Read every value below as a machine-learned estimate of what the stated method would give, not as a calculation or measurement. Some random noise has been added.

The entry for one Ti atom in an interstitial position at the Si(110) face beneath a layer of Ti (remark: an idealized interface) records the ML-predicted r2SCAN segregation energy as -2.9 eV.
For reference, the ML-predicted r2SCAN segregation energy (minimum dopant energy over interface sites minus its energy within the semiconductor) for an interstitial Ta atom placed at the amorphous Al2Mg2O5-on-Si(001) interface (remark: an idealized interface; a learned potential made the glass) is -0.3 eV.
Question: For one Ag atom in an interstitial position at the junction of Gd5Si3 (relaxed from COD 1533596) and Ge(111) (remark: an idealized interface), what is the energy of segregation (dopant at the optimal interface site minus dopant in the semiconductor) in ML-predicted r2SCAN? Answer: about -3.3 eV.
For reference, the ML-predicted r2SCAN segregation energy per dopant atom for B on a host lattice site at the interface of Ge(001) with an overlayer of CoSi (remark: an idealized interface) is -0.4 eV.
For Sb on the Si sublattice at the interface of amorphous SiO2 on Si(001) (remark: an idealized interface; a learned potential made the glass), the interfacial segregation energy (energy at the preferred interface site, taking the semiconductor interior as zero) expected from ML-predicted r2SCAN is about -0.6 eV.
The ML-predicted r2SCAN interface segregation energy (referenced to the dopant inside the semiconductor, negative if the best interface site attracts it) for the IrGe (MnP type)/Si(111) heterointerface hosting Sn occupying one Si site (remark: an idealized interface) is 0.0 eV.
The ML-predicted r2SCAN value of the segregation energy (negative when the best interface site is more stable than a site inside the semiconductor) for an interstitial B atom at an interface site in the PtGe/Si(111) stack (remark: an idealized interface) is -2.60 eV.
What does ML-predicted r2SCAN give for the interfacial segregation energy of an interstitial Pd atom at an interface site in the TiPdGe (relaxed from COD 8102974)/Si(001) stack (remark: an idealized interface)? about -1.46 eV.
With the ML-predicted r2SCAN functional, the interfacial dopant segregation energy for the Al interstitial at the boundary between Ge(001) and a film of Y (remark: an idealized interface) works out to -3.3 eV.
Using ML-predicted r2SCAN, we find that the solute segregation energy (energy with the dopant at its preferred interface site less that with it in the semiconductor) for Cu at an interstitial site in the interfacial region of GdSi/Si(110) (remark: an idealized interface) is about -1.5 eV.
Method: ML-predicted r2SCAN; property: interface segregation energy (lowest-energy interface site minus semiconductor bulk site); structure: Sn on a host lattice site at the interface of Ti3Pt5 on Si(110) (remark: an idealized interface); value: -0.3 eV.
